Estimates, from a fitted model

For each compound: ML-estimated bandgap [eV]; ML-estimated Debye temperature [K]
Ge2Sb0.4Bi1.6Te4Se [No. 166]: 0.45, 175
MnSbIO2: 2.56, 198
KSn2BiO6: 3.10, 449
K0.06Cs0.94CeZnSe3: 2.37, 166
Yb2(SeO3)3: 3.43, 255
Sc0.29Ga0.71P: 1.67, 357
RbSmSnS4: 2.54, 198
BaTbAgSe3: 2.06, 211
EuAl2HgGeS7: 2.59, 250
RbCaPO4: 7.58, 419
Cr4P5O15: 2.99, 501
GdAsWO6: 3.48, 340
Ni0.1Li0.9GaO2 [Pna21]: 4.11, 531
Pb0.95Sr0.05O [No. 57]: 2.67, 162
Rb0.97Cu0.03SbTe2: 0.58, 145
Zn0.96Bi0.04O [No. 186]: 3.05, 402
Cd3Er2(SbS4)4: 1.82, 225
WS1.85Se0.15 [No. 194]: 1.98, 262
Cs2Cd0.11Hg5.89Se7: 1.12, 127
Li6VO5Cl: 4.09, 537
Ba3ZnO4: 3.97, 292
Bi2O2S3Sr2 [P21/c]: 1.81, 216
EuCd0.9Zn0.1SnS4: 2.23, 223
Ni3GeS3Se: 0.89, 310
Tb8Ho2CuSe16: 1.36, 241
K2Sr4Al2Ru2O15: 1.10, 393
MgTi0.1Ge0.9N2: 3.90, 663
Cs2AgBi0.51Sb0.49Br6: 2.15, 138
CaAgPSe3 [No. 55]: 2.12, 204
MnInSiS4: 2.67, 268
Na6Mo6Se2O25: 3.61, 317
SrZn2S0.4N1.6: 1.69, 441